Rough figures, taken from calculations and perturbed at random

Formula  Space group  System  Functional  Remark  Result
baddeleyite-type HfO2  -  N in place of one O atom next to Ti in place of one Hf atom  approximate HSE06  -  binding energy of the pair in charge state -3 -0.62 eV
diamond cubic Si  -  vacancy of Si next to interstitial H  approximate HSE06  -  binding energy (positive if they attract) (v_Si(0) + H_i(+1) → v_Si–H_i(+1)) 2.14 eV
sapphire (Al2O3)  -  vacancy of Al next to a vacancy of O  approximate HSE06  v_Al can rearrange into a lower defect  pair binding energy (v_Al(-3) + v_O(+1) → v_Al–v_O(-2)) 1.5 eV
m-ZrO2  -  complex of Si on the Zr sublattice and C on the O sublattice at nearest-neighbour separation  approximate HSE06  the host may rearrange around C_O(+4)  binding energy for C_O(+4) + Si_Zr(0) → C_O–Si_Zr(+4) 2.91 eV
wurtzite AlN  -  one Ga atom in place of a host Al atom immediately neighbouring the Ti-on-Al substitution  approximate HSE06  -  neutral binding energy -0.1 eV
3C-SiC  F-43m  O-on-C substitution and the B_C substitutional defect side by side  approximate HSE06  -  binding energy at E_F = the valence band's top 0.18 eV